Machine-learning estimates, not calculations

Within surrogate r2SCAN+rVV10, Pm-3m HfRu(100) on P63/mmc TiSe(10-10) is found to have a W_sep of 2.82 J/m².